Q: What does ML-r2SCAN+U give for Cs2Li3VO4 in #166?
A: The hole effective mass mh* is 13.4 m_0.

Task: estimate the ML-r2SCAN result for LaInNiP2 in #119.
Answer: plasma frequency ωp 2.40 eV

Q: What does ML-r2SCAN+rVV10 give for a (001)-oriented C12H36AgBiI12N4 surface in #2 (from the bulk band edges)?
A: The ionization potential is 5.70 eV.

Task: estimate the ML-r2SCAN result for a (11-20)-oriented Zr2Co12B7 surface in #174.
Answer: specific surface energy 2.89 J m⁻²

Q: What does ML-r2SCAN give for the (11-2) surface of Zr5In in C2/m?
A: The work function is 4.03 eV.

Task: estimate the ML-r2SCAN+rVV10 result for P6/mmm YGa2(0001) on I4/mmm NbGa3(101) (remark: this method failed a lab check).
Answer: separation work 3.11 J m⁻²

Task: estimate the ML-HSE06 + SOC result for the Al0.875Ga0.125As0.9375P0.0625/Ge interface on InP(001) (remark: this method failed a lab check).
Answer: valence band offset ΔEv (positive if lower in Ge) -1.05 eV

Q: What does ML-r2SCAN with HSE06 band edges give for a vacant oxygen site (Va_O) in Cu4OI2 in #111 (remark: further charges may be stable)?
A: The donor level (+/0) above Ev is 0.26 eV.